Task: estimate the ML-PBE0 result for monoclinic Na3Sr2TaTe6 (space group #12).
Answer: ion-clamped dielectric constant 7.45